Approximate values from a learned model (not calculations).

Compound, Functional, Remark, n-type SBH [eV]
Ti8C5(0001)/FeF2(110) Schottky contact, ML-r2SCAN+rVV10 with HSE06 band edges, this method failed a lab check, 1.97
V2C(010)/Ca4Sb2O(001) Schottky contact, ML-r2SCAN+rVV10 with HSE06 band edges, this method failed a lab check, 0.33
R-3m MoB2(01-12) on R-3c In5Cl9(10-11), ML-r2SCAN+rVV10 with HSE06 band edges, this method failed a lab check, 1.00
Pm-3m CuAu3(110) on P4/nmm SnO(001), ML-r2SCAN+rVV10 with HSE06 band edges, this method failed a lab check, -0.18
Fm-3m ErAs(100) on R-3m KNdTe2(10-11), ML-r2SCAN+rVV10 with HSE06 band edges, this method failed a lab check; 4f levels left out, 0.60
P4/mbm Nb3B2(110) on F-43m InSb(100), ML-r2SCAN+rVV10 with HSE06 band edges, this method failed a lab check, -0.03
Pt2Si3(0001)/La2Hf2O7(110) Schottky contact, ML-r2SCAN+rVV10 with HSE06 band edges, this method failed a lab check, 1.88
NbPd3(101)/CuBSe2(110) Schottky contact, ML-r2SCAN+rVV10 with HSE06 band edges, this method failed a lab check, 1.43
V5Si3(110)/6H SiC(10-10) Schottky contact, ML-r2SCAN+rVV10 with HSE06 band edges, this method failed a lab check, 1.39
Cmmm Nb5B6(010) on F-43m ZrCoBi(110), ML-r2SCAN+rVV10 with HSE06 band edges, this method failed a lab check, 0.52
NbAs(101)/LaSeF(10-10) Schottky contact, ML-r2SCAN+rVV10 with HSE06 band edges, this method failed a lab check, 0.51
Ta5Ge3(110)/InSe(0001) [P-6m2] Schottky contact, ML-r2SCAN+rVV10 with HSE06 band edges, this method failed a lab check, 0.62
YGe(010)/ScF3(110) Schottky contact, ML-r2SCAN+rVV10 with HSE06 band edges, this method failed a lab check, 1.31
TbAs(100)/tetragonal GeO2(110) Schottky contact, ML-r2SCAN+rVV10 with HSE06 band edges, this method failed a lab check; 4f levels left out, 0.17
YZn(100)/AgAlSe2(110) Schottky contact, ML-r2SCAN+rVV10 with HSE06 band edges, this method failed a lab check, 0.35
ZrTe(10-10)/BaWO4(101) Schottky contact, ML-r2SCAN+rVV10 with HSE06 band edges, this method failed a lab check, 3.97
Pt(111)/LaYO3(100) Schottky contact, ML-r2SCAN+rVV10 with HSE06 band edges, this method failed a lab check, 3.69
"ScAl3(110)/SrZnO2(101) Schottky contact, lattice match 2", ML-r2SCAN+rVV10 with HSE06 band edges, this method failed a lab check, 0.41
NbP(101)/FeAs2(101) Schottky contact, ML-r2SCAN+rVV10 with HSE06 band edges, this method failed a lab check, 0.62
"P-6m2 ZrTe(10-11) on P63mc AlN(0001)B, fit 2", ML-r2SCAN+rVV10 with HSE06 band edges, this method failed a lab check, 1.76
PrB6(111)/Bi2Se3(0001) Schottky contact, ML-r2SCAN+rVV10 with HSE06 band edges, this method failed a lab check; 4f levels left out, -1.00
TiAl3(001)/RbCl(100) Schottky contact, ML-r2SCAN+rVV10 with HSE06 band edges, this method failed a lab check, 1.38
Nb3B4(001)/YTaO4(010) Schottky contact, ML-r2SCAN+rVV10 with HSE06 band edges, this method failed a lab check, 1.00
Mg(0001)/Li2O(111) Schottky contact, ML-r2SCAN+rVV10 with HSE06 band edges, this method failed a lab check, 4.60
I41md TaP(001) on P21/c Ba2TiO4(10-1), ML-r2SCAN+rVV10 with HSE06 band edges, this method failed a lab check, 1.48
"YbHg(110)/SrMg2Sb2(0001) Schottky contact, lattice match 2", ML-r2SCAN+rVV10 with HSE06 band edges, this method failed a lab check, 0.46
Mo3Te4(10-11)/SrO2(001) Schottky contact, ML-r2SCAN+rVV10 with HSE06 band edges, this method failed a lab check, 3.18
CoGe2(110)/GdInO3(10-10) Schottky contact, ML-r2SCAN+rVV10 with HSE06 band edges, this method failed a lab check; 4f levels left out, 0.54
P-62m Yb3Si5(10-10) on P-1 HfZrO4(101) [baddeleyite (-101)], ML-r2SCAN+rVV10 with HSE06 band edges, this method failed a lab check, 1.15
Fm-3m Co2MnSi(110) on R-3m KHoS2(10-11), ML-r2SCAN+rVV10 with HSE06 band edges, this method failed a lab check; 4f levels left out, 0.85
Sn(110)/AgGaTe2(103) Schottky contact, ML-r2SCAN+rVV10 with HSE06 band edges, this method failed a lab check, 0.63
ScAl3(100)/BeO(10-10) Schottky contact, ML-r2SCAN+rVV10 with HSE06 band edges, this method failed a lab check, 4.51